# Predictions of a model fitted to DFT for real and hypothetical materials (not simulated directly)

* monoclinic Y2AtBr2 (C2/m): ML-r²SCAN+rVV10 hole effective mass mh* 5.3 m0
* Li6VAsO8 (P21): ML-DFT-r2SCAN hole effective mass mh* 12.7 m0
* orthorhombic CuNdO3 (Pnma): ML-r²SCAN+U hole effective mass mh* 2.34 m0
* monoclinic AlAtBr6 (P21): ML-r²SCAN+rVV10 hole effective mass mh* 5.5 m0
* Ga7BiO12 (P-1): ML-r²SCAN+rVV10, averaged at 300 K average effective mass of holes 4.4 m0
* monoclinic Nb2Sr2O7 (P21/c): ML-DFT-r2SCAN hole effective mass mh* 3.8 m0
* trigonal EuB2O6 (P-31m): ML-r²SCAN, without spin-orbit coupling, averaged at 300 K, over all directions average effective mass of holes 3.5 m0
* triclinic Ta2Mn3Co3O16 (P1): ML-r²SCAN+U hole effective mass mh* 9.4 m0
* monoclinic Cu3Cd2Ca2Te16P3 (Pm): ML-r²SCAN+rVV10 hole effective mass mh* 0.73 m0
* AgTlCu2F8 (I422): ML-DFT-r2SCAN hole effective mass mh* 16.9 m0
* monoclinic HfBrCl3 (C2/m): ML-r²SCAN+rVV10 hole effective mass mh* 2.83 m0
* Ag2TeMoSO8 (P-1): ML-DFT-r2SCAN hole effective mass mh* 5.4 m0
* CdZn2BeTe4 (I-42m): ML-r²SCAN+rVV10 hole effective mass mh* 0.51 m0
* rhombohedral Nb3WTa6O24 (R3): ML-r²SCAN+U hole effective mass mh* 12.1 m0
* orthorhombic Zr2Hf3I10O5 (Pnnm): ML-r²SCAN+rVV10 hole effective mass mh* 1.08 m0
* tetragonal Pd2BaSe3 (I41/amd): ML-DFT-r2SCAN hole effective mass mh* 1.27 m0